Output of a DFT surrogate for materials that may not exist

Calculations on Au₂P₂Sb [C2/m] with ML-r2SCAN meta-GGA yield a widest phonon gap of 61 cm-1. Calculations on AlCuGa₃ [R3m] with ML-r2SCAN meta-GGA yield an absorption of a small sphere in water (700 to 1350 nm) of 1.5 μm²/μm³.